Estimates for ideal, clean interfaces

Task: estimate the surrogate r2SCAN+rVV10 result for tetragonal Hf<sub>3</sub>Ge<sub>2</sub>(110)/cubic CsAu(110) (remark: this method failed a lab check: work of separation).
Answer: ideal work of separation 1.77 J m⁻²

Task: estimate the surrogate r2SCAN+rVV10 result for cubic NiMnSb(111)/tetragonal PtS(101) (remark: this method failed a lab check: work of separation).
Answer: ideal work of separation 2.61 J m⁻²

Q: What does surrogate r2SCAN+rVV10 give for Im-3m Fe(110) on Fd-3m TiW(100) [bcc (100)]?
A: The ideal work of separation is 4.57 J m⁻².

Task: estimate the surrogate r2SCAN+rVV10 result for I4/mcm W2B(211) on P4/mmm NbRu(111).
Answer: ideal work of separation 5.31 J m⁻²

Task: estimate the surrogate r2SCAN+rVV10 result for monoclinic NdSe<sub>2</sub>(100)/orthorhombic PdSe<sub>2</sub>(001).
Answer: ideal work of separation 0.62 J m⁻²

Task: estimate the surrogate r2SCAN+rVV10 result for P6/mmm TaB2(10-11) on Pm-3m HoRh(111).
Answer: ideal work of separation 3.31 J m⁻²

Q: What does surrogate r2SCAN+rVV10 give for orthorhombic BiInO<sub>3</sub>(100)/γ-Mg<sub>2</sub>GeO<sub>4</sub>(110)?
A: The ideal work of separation is 2.83 J m⁻².

Task: estimate the surrogate r2SCAN+rVV10 result for hexagonal Hf<sub>5</sub>Si<sub>3</sub>(10-10)/orthorhombic Gd<sub>3</sub>NbO<sub>7</sub>(100) (remark: this method failed a lab check: work of separation).
Answer: ideal work of separation 2.74 J m⁻²